Estimates only: a machine-learned model predicted what each named method would give, and no value below is a calculation or measurement. Some random noise has been added.

The ML-r2SCAN+rVV10 work of separation (relaxed, with the impurity staying on whichever surface gives the lower energy) for a layer of TiN(001) on a substrate of corundum-type Al2O3(0001) with Mn at a coverage of 0.12 ML sandwiched between them (remark: this method failed a lab check: a work of adhesion's change between two substrates) is 1.7 J/m².
The work of adhesion (energy per area to part the interface into relaxed surfaces, leaving the impurity where the energy is lower) that ML-r2SCAN assigns to a layer of Ir(001) on a substrate of zircon-type YVO4(100) with N at a dose of 2.2e14 cm^-2 sandwiched between them (remark: not checked against measurements) is 0.58 J/m2.
According to ML-r2SCAN+rVV10, the separation energy per unit area (after relaxation, impurity kept on the side that minimizes the energy) for a layer of Al(111) on a substrate of Ti-ended Ti5Si3(0001) (Mn5Si3 structure) with Si at a dose of 2.1e14 cm^-2 sandwiched between them (remark: this method has passed no lab check, and failed one on pairs that react) equals 2.6 J/m².
The table lists the ML-r2SCAN+rVV10 impurity-modified work of separation for the Al(111)/SnO2(110) (rutile structure) stack with C at 2.3 atoms per nm² between the layers (remark: this method failed a lab check: a work of adhesion's change between two substrates) as 1.4 J/m².
The ML-r2SCAN number for the relaxed work of separation of an interface holding P at a dose of 1.1e15 cm^-2 between W(110) and C-ended W2C(110) (ζ-Fe2N structure) (remark: not checked against measurements) is about 1.36 J/m².
We report the ML-r2SCAN relaxed adhesion energy (work per area to split the interface, minimized over which surface keeps the impurity) for an interface holding 3.6e14 O atoms per square centimetre between Sb(0001) and C54-type TiSi2(001) (remark: not checked against measurements) as 0.45 J/m².
The ML-r2SCAN+rVV10 number for the interfacial work of separation (both surfaces relaxed, impurity retained by the one that binds it more strongly) of W-ended WC(0001) (tungsten carbide structure) covered first with S at a coverage of 0.86 ML and then with Mg(0001) (remark: this method has passed no lab check, and failed one on pairs that react) is about 0.9 J/m2.
The ML-r2SCAN+rVV10 value of the relaxed work of separation (cost per unit area of detaching the film, with the impurity on the more favourable face) for Os(0001) in contact with ε-TaN-type TaN(10-11) across an interface containing 10.8 atoms of S per square nanometre (remark: this method has passed no lab check, and failed one on pairs that react) is 2.46 J/m².
In the ML-r2SCAN+rVV10 description of Al(111)/Zr-ended ZrB2(0001) (aluminium diboride structure) with 1.6 C atoms per square nanometre between film and substrate (remark: this method has passed no lab check, and failed one on pairs that react), the relaxed work of separation is 3.7 J/m².
Our ML-r2SCAN+rVV10 estimate of the work of separation (relaxed, with the impurity staying on whichever surface gives the lower energy) for the NiAl(110)/rutile-type MgF2(110) boundary decorated with 6.3e14 atoms/cm² of N (remark: this method failed a lab check: a work of adhesion's change between two substrates) is 1.1 J/m².
Checked the ML-r2SCAN+rVV10 work of separation (relaxed, with the impurity staying on whichever surface gives the lower energy) for the Nb(110)/anti-CdI2-type Ta2C(01-11) stack with Cr at 6.9 atoms per nm² between the layers (remark: this method has passed no lab check, and failed one on pairs that react) and got about 4.45 J/m².
The ML-r2SCAN+rVV10 number for the relaxed interfacial work of separation of an interface holding an amount of C equivalent to 1/4 ML between Ta(110) and HfO2(110) (polar orthorhombic hafnia structure) (remark: this method failed a lab check: a work of adhesion's change between two substrates) is about 2.26 J/m2.
